Surrogate-model predictions

| Formula | System | Theory | Remark | Result |
|---|---|---|---|---|
| germanium (Ge) | cobalt interstitial complexed with a germanium vacancy | ML-HSE | shallow levels aren't counted | transition level above valence band (-1/-2) 0.44 eV |
| quartz-type germanium(IV) oxide | copper interstitial complexed with a carbon interstitial | ML-estimated HSE | shallow levels aren't counted | transition level above valence band (0/-1) 4.15 eV |